Estimated by a model fitted to DFT

{"formula": "2H-MoS2", "case": "single As atom replacing S and Sr on the Mo sublattice side by side", "xc": "ML-predicted HSE06", "binding energy associated with As_S(0) + Sr_Mo(-1) → As_S–Sr_Mo(-1) [eV]": 0.6}
{"formula": "monoclinic ZrO2", "case": "complex of substitutional P on the Zr site and Fe occupying one Zr site at nearest-neighbour separation", "xc": "ML-predicted HSE06", "binding energy for E_F pinned at the host's own trapped hole's level [eV]": 0.02}
{"formula": "α-Al2O3", "case": "1NN complex of the In-on-Al substitution with the H_i defect", "xc": "estimated HSE06", "energy released by the reaction In_Al(0) + H_i(-1) → In_Al–H_i(-1) [eV]": 0.57}
{"formula": "zinc-blende GaAs", "case": "In_Ga-F_i complex", "xc": "ML-estimated HSE06", "binding energy evaluated at the conduction band's bottom [eV]": 0.04}
{"formula": "c-BN", "case": "V_N-Cl_i complex", "xc": "estimated HSE06", "binding energy (positive if they attract) (v_N(+1) + Cl_i(0) → v_N–Cl_i(+1)) [eV]": 3.69}
{"formula": "m-HfO2", "case": "N substituting for O paired with a missing Hf atom", "xc": "ML-predicted HSE06", "binding energy (positive if they attract) (N_O(-1) + v_Hf(-4) → N_O–v_Hf(-5)) [eV]": -1.02}
{"formula": "alpha-GaN", "case": "extra, interstitial iron atom beside indium on the gallium site", "xc": "ML-predicted HSE06", "charge-neutral pair binding energy [eV]": 0.1}
{"formula": "fluorite CaF2", "case": "La substituting for Ca next to the Mg-on-Ca substitution", "xc": "ML-predicted HSE06", "charge-neutral pair binding energy [eV]": 0.44}
{"formula": "wurtzite AlN", "sg": "P63mc", "case": "Mn at an Al site beside Lu in place of one Al atom", "xc": "ML-predicted HSE06", "complex binding energy with E_F at mid-gap [eV]": 0.08}
{"formula": "HfZrO4", "sg": "Pc", "case": "O vacancy paired with interstitial Mn, an ordered alloy", "xc": "ML-estimated HSE06", "binding energy associated with v_O(-1) + Mn_i(-1) → v_O–Mn_i(-2) [eV]": 1.05}
{"formula": "β-Si3N4", "case": "nearest-neighbor pair of Ta at a Si site and an As_N substitution", "xc": "ML-estimated HSE06", "binding energy (positive if they attract) (As_N(0) + Ta_Si(-3) → As_N–Ta_Si(-3)) [eV]": 1.23}
{"formula": "4H-SiC", "sg": "P63mc", "case": "one Mo atom in place of a host Si atom paired with Cl occupying one C site at nearest-neighbour distance", "xc": "ML-HSE06", "binding energy associated with Cl_C(+3) + Mo_Si(0) → Cl_C–Mo_Si(+3) [eV]": 0.97}
{"formula": "orthorhombic Si2N2O", "case": "single Cl atom replacing N with the As_O substitutional defect as its nearest neighbour", "xc": "ML-estimated HSE06", "binding energy for As_O(-1) + Cl_N(0) → As_O–Cl_N(-1) [eV]": 0.57}